ML estimates for real and hypothetical materials:

an amorphous SiO2/HfO2 stack with an oxide layer whose cations are 50% boron and 50% vanadium at a combined areal density of 10.9×10¹⁴ cm⁻² was studied in ML-r2SCAN (remark: a learned potential made the glass; this method failed a lab check; the HfO2 is largely crystalline), where its threshold shift equals -0.195 V. a-SiO2/(Sm,Te)Ox/a-HfO2 (Sm:Te = 75:25 in the interlayer) was studied in ML-r2SCAN (remark: a learned potential made the glass; this method failed a lab check; the HfO2 is largely crystalline), where its threshold shift equals -0.492 V. Within ML-r2SCAN, a-SiO2/(Li,Gd)Ox/a-HfO2 (Li:Gd = 75:25 in the interlayer) (remark: a learned potential made the glass; this method failed a lab check; the HfO2 is largely crystalline) is found to have a threshold shift of -0.772 V. Within ML-r2SCAN, a-SiO2/(Sr,Y)Ox/a-HfO2 (Sr:Y = 50:50 in the interlayer) (remark: a learned potential made the glass; this method failed a lab check; the HfO2 is largely crystalline) is found to have a threshold shift of -0.839 V. Within ML-r2SCAN, an amorphous SiO2/HfO2 stack with an oxide layer whose cations are 50% gallium and 50% radium at a combined areal density of 3.6×10¹⁴ cm⁻² (remark: a learned potential made the glass; this method failed a lab check; the HfO2 is largely crystalline) is found to have a threshold shift of -0.662 V. a-SiO2/(Ge,W)Ox/a-HfO2 (Ge:W = 50:50 in the interlayer) was studied in ML-r2SCAN (remark: a learned potential made the glass; this method failed a lab check; the HfO2 is largely crystalline), where its threshold shift equals -0.198 V. the a-SiO2/scandium oxide/a-HfO2 heterostructure with an interlayer cation sheet density of 10.9×10¹⁴ cm⁻² was studied in ML-r2SCAN (remark: a learned potential made the glass; this method failed a lab check; the HfO2 is largely crystalline), where its threshold shift equals -0.118 V. Within ML-r2SCAN, a-SiO2/(Lu,P)Ox/a-HfO2 (Lu:P = 50:50 in the interlayer) (remark: a learned potential made the glass; this method failed a lab check; the HfO2 is largely crystalline) is found to have a threshold shift of -0.267 V. a-SiO2/(Po,Ra)Ox/a-HfO2 (Po:Ra = 50:50 in the interlayer) was studied in ML-r2SCAN (remark: a learned potential made the glass; this method failed a lab check; the HfO2 is largely crystalline), where its threshold shift equals -1.317 V. Within ML-r2SCAN, a-SiO2/(Th,Sc)Ox/a-HfO2 (Th:Sc = 75:25 in the interlayer) (remark: a learned potential made the glass; this method failed a lab check; the HfO2 is largely crystalline) is found to have a threshold shift of -0.336 V. Within ML-r2SCAN, a-SiO2/(Sr,Zr)Ox/a-HfO2 (Sr:Zr = 75:25 in the interlayer) (remark: a learned potential made the glass; this method failed a lab check; the HfO2 is largely crystalline) is found to have a threshold shift of -0.946 V. a-SiO2/(Ti,Ra)Ox/a-HfO2 (Ti:Ra = 75:25 in the interlayer) was studied in ML-r2SCAN (remark: a learned potential made the glass; this method failed a lab check; the HfO2 is largely crystalline), where its threshold shift equals -0.479 V.